Estimated by a model fitted to DFT

rhombohedral Ni₃C(01-12) covered by β-WP₂(010)
functional: ML-estimated r²SCAN+rVV10
work of separation (WoS): 3.23 J m⁻²

monoclinic In₂Ge₂O₇(010) covered by face-centered cubic Ni(100)
functional: ML-estimated r²SCAN+rVV10
remark: this method failed a lab check: work of separation
work of separation (WoS): 1.75 J m⁻²

trigonal Ni₂In₃(01-11) covered by cubic CoSi(100)
functional: ML-estimated r²SCAN+rVV10
work of separation (WoS): 2.37 J m⁻²

Fm-3m Pt(111) on I222 Ag2BaSnSe4(001)
functional: ML-estimated r²SCAN+rVV10
remark: this method failed a lab check: work of separation
work of separation (WoS): 1.84 J m⁻²

Rh(001) on Mo-ended MoB2(0001) (rhombohedral MoB2 structure)
functional: ML-estimated r²SCAN+rVV10
remark: this method has passed no lab check, and failed one on pairs that react
interfacial cleavage energy: 6.06 J m⁻²

Pm-3m ScRh3(111) on Pm-3m VIr3(111)
functional: ML-estimated r²SCAN+rVV10
work of separation (WoS): 5.56 J m⁻²

hexagonal MgB₂(10-11) covered by cubic LaS(100)
functional: ML-estimated r²SCAN+rVV10
work of separation (WoS): 1.29 J m⁻²

cubic ScPd₃(111) covered by fcc Pb(111)
functional: ML-estimated r²SCAN+rVV10
work of separation (WoS): 2.12 J m⁻²

C40 NbGe₂(10-10) covered by hexagonal Zr₅Si₃(10-10)
functional: ML-estimated r²SCAN+rVV10
work of separation (WoS): 3.6 J m⁻²

olivine-type BeAl₂O₄(010) covered by α-Ta(110)
functional: ML-estimated r²SCAN+rVV10
remark: this method failed a lab check: work of separation
work of separation (WoS): 1.52 J m⁻²

bcc Nb(111) covered by B2 YAg(110)
functional: ML-estimated r²SCAN+rVV10
work of separation (WoS): 2.7 J m⁻²

P-3m1 Ta2C(0001) on Fd-3m SrPd2(110)
functional: ML-estimated r²SCAN+rVV10
work of separation (WoS): 3.57 J m⁻²

β′-NbRu(110) covered by fcc Au(110)
functional: ML-estimated r²SCAN+rVV10
work of separation (WoS): 3.51 J m⁻²

413 MAX phase AlTi₄N₃(0001) covered by hexagonal CuS(0001)
functional: ML-estimated r²SCAN+rVV10
work of separation (WoS): 4.9 J m⁻²

cubic InSb(100) covered by cubic ScPd₃(110)
functional: ML-estimated r²SCAN+rVV10
remark: this method failed a lab check: work of separation
work of separation (WoS): 2.36 J m⁻²

cubic LaAlO₃(100) covered by tetragonal CoPt(001)
functional: ML-estimated r²SCAN+rVV10
remark: this method failed a lab check: work of separation
work of separation (WoS): 2.5 J m⁻²

Fm-3m Ni(100) on I4/mmm Ba2ZrS4(101)
functional: ML-estimated r²SCAN+rVV10
remark: this method failed a lab check: work of separation
work of separation (WoS): 1.38 J m⁻²

Fd-3m NdPt2(110) on Pnma NaMgF3(001)
functional: ML-estimated r²SCAN+rVV10
remark: this method failed a lab check: work of separation
work of separation (WoS): 1.07 J m⁻²

orthorhombic KO(111) covered by hexagonal Ti₂InN(0001)
functional: ML-estimated r²SCAN+rVV10
remark: this method failed a lab check: work of separation
work of separation (WoS): 0.47 J m⁻²

rhombohedral Al₄C₃(0001) covered by bcc Li(110)
functional: ML-estimated r²SCAN+rVV10
remark: this method failed a lab check: work of separation
work of separation (WoS): 1.03 J m⁻²

Ga(010)/Sr-terminated SrZrO₃(101)
functional: ML-estimated r²SCAN+rVV10
remark: this method failed a lab check: a work of adhesion's change between two substrates
interfacial cleavage energy: 0.86 J m⁻²

trigonal Sc₂C(01-11) covered by tetragonal NbAs(001)
functional: ML-estimated r²SCAN+rVV10
work of separation (WoS): 3.04 J m⁻²

Ca(001)/SrMoO₄(001)
functional: ML-estimated r²SCAN+rVV10
remark: this method failed a lab check: a work of adhesion's change between two substrates
interfacial cleavage energy: 1.06 J m⁻²

rhombohedral RbYS₂(10-11) covered by cubic Ca(100)
functional: ML-estimated r²SCAN+rVV10
remark: this method failed a lab check: work of separation
work of separation (WoS): 0.46 J m⁻²

Cu₃Au(111)/Al-terminated Ti₂AlC(0001)
functional: ML-estimated r²SCAN+rVV10
remark: this method has passed no lab check, and failed one on pairs that react
interfacial cleavage energy: 3.07 J m⁻²

rhombohedral Ni₃C(10-14) covered by CsCl-type NdHg(110)
functional: ML-estimated r²SCAN+rVV10
work of separation (WoS): 3.25 J m⁻²

P21/c Ba3As14(010) on F-43m CdS(110)
functional: ML-estimated r²SCAN+rVV10
work of separation (WoS): 0.43 J m⁻²

α-Al(110) covered by cubic Pd₃Sn(110)
functional: ML-estimated r²SCAN+rVV10
work of separation (WoS): 4.55 J m⁻²

trigonal TiS₂(0001) covered by cubic CuI(100)
functional: ML-estimated r²SCAN+rVV10
work of separation (WoS): 0.47 J m⁻²

Ca(001)/W-terminated W₂B(001)
functional: ML-estimated r²SCAN+rVV10
remark: this method has passed no lab check, and failed one on pairs that react
interfacial cleavage energy: 2.49 J m⁻²

Pm-3m TbZn(100) on Cmc21 Cs2Se3(010)
functional: ML-estimated r²SCAN+rVV10
remark: this method failed a lab check: work of separation
work of separation (WoS): 1.77 J m⁻²

P4/mmm FePt(101) on Pmc21 InGaN2(010) [wurtzite (10-10)]
functional: ML-estimated r²SCAN+rVV10
remark: this method failed a lab check: work of separation
work of separation (WoS): 1.96 J m⁻²